{"compound": "HfGeTe3", "space_group": "Pnma", "system": "neutral Te vacancy, Te-rich", "method": "ML-r2SCAN+rVV10", "defect formation energy [eV]": 2.15}
{"compound": "interface between Ir2P and Ge(110)", "method": "ML-r2SCAN meta-GGA", "interface energy [J/m²]": 0.62}
{"compound": "beta-BaZn2P2", "method": "ML-r2SCANh", "predicted band gap [eV]": 0.59}
{"compound": "Lu3HfInPt3", "space_group": "P31m, no. 157", "method": "ML-r2SCAN meta-GGA", "predicted band gap [eV]": 0.00}
{"compound": "ZrO2 covered by crystalline Ti3Al", "method": "ML-r2SCAN meta-GGA", "remark": "a learned potential made the glass; this method failed a lab check", "effective work function [eV]": 3.65}
{"compound": "Ba2MgSb2", "space_group": "Ibam, no. 72", "system": "Mg interstitial migration, ion charge: 2, path: the easiest", "method": "ML-r2SCAN+rVV10 on a learned potential's paths", "migration barrier [eV]": 0.69}
{"compound": "Li3PO4(110)–Os(0001) interface", "method": "ML-r2SCAN+rVV10 with HSE06 band edges", "electron barrier [eV]": 4.76}
{"compound": "Sb4H9InNO3", "space_group": "P21/c, no. 14", "method": "ML-r2SCAN+rVV10", "energy of formation [eV/atom]": -0.58}
{"compound": "CaS(100) (Fm-3m)/TbZn(100) (Pm-3m) interface, coincidence cell 2", "method": "ML-r2SCAN+rVV10", "remark": "this method failed a lab check", "work of separation [J/m²]": 1.19}
{"compound": "HfPd2Au4", "space_group": "C2/m, no. 12", "method": "ML-r2SCAN meta-GGA", "energy of formation [eV/atom]": -0.43}
{"compound": "a-S0.73As0.18Ge0.09", "method": "ML-r2SCAN+D3", "remark": "a learned potential made the glass", "formation energy [eV/atom]": -0.08}
{"compound": "NiSi3P4(102) (I-42m)/Fe(110) (Im-3m) interface", "method": "ML-r2SCAN+rVV10", "remark": "this method failed a lab check", "work of separation [J/m²]": 3.29}
{"compound": "Zr5CoC6", "space_group": "C2/m, no. 12", "system": "(10-1) facet", "method": "ML-RPBE", "adsorption energy of Cl by RPBE [eV]": -1.14}
{"compound": "Sn3ZrO8", "space_group": "P-1", "system": "Zr vacancy, in the growth that favours it most", "method": "ML-r2SCAN with HSE06 band edges", "remark": "further charges may be stable", "formation energy with Fermi level in mid gap [eV]": 7.71}
{"compound": "Cu4AlNi", "space_group": "Amm2", "system": "(100) surface", "method": "ML-r2SCAN meta-GGA", "surface energy [J/m2]": 1.72}
{"compound": "AgInSe2(110) (I-42d)/SrZnF4(001) (I41/a), coincidence cell 2", "method": "ML-r2SCAN+rVV10 with HSE06 band edges", "valence offset (film less substrate) [eV]": 4.58}
{"compound": "Cr2SbPd6Se3", "space_group": "P-3c1", "system": "(10-10) surface", "method": "ML-r2SCAN+rVV10", "surface energy [J/m2]": 1.02}
{"compound": "CaInFe2Si6Ni3O21", "space_group": "Pnma, no. 62", "method": "ML-r2SCAN+U", "mean electron mass [m_e]": 22.0}
{"compound": "Hf3U6Fe2N11", "space_group": "P4/mmm", "method": "ML-r2SCAN meta-GGA", "predicted band gap [eV]": 0.00}
{"compound": "Ba3Al4P2Pd13", "space_group": "Cm, no. 8", "method": "ML-r2SCAN meta-GGA", "plasma frequency [eV]": 2.78}
{"compound": "amorphous Y57Mg34Si9 oxide", "method": "ML-r2SCAN meta-GGA", "remark": "a learned potential made the glass", "static dielectric constant": 15.1}
{"compound": "interface between LaSi and AlP(001)", "method": "ML-r2SCAN meta-GGA", "interface energy [J/m²]": -0.13}
{"compound": "SrCaIn3Ga2Rh7", "space_group": "P6/mmm, no. 191", "method": "ML-r2SCAN meta-GGA", "energy of formation [eV/atom]": -0.56}
{"compound": "a-Ti0.38Hf0.31Al0.26Nb0.05Ox", "method": "ML-r2SCAN+rVV10", "remark": "a learned potential made the glass", "formation energy [eV/atom]": -3.40}